## Cu5Ag4As2Se2F8 [I-42m]
ML-DFT-HSE06 results
volume: 16.4 Å³ per atom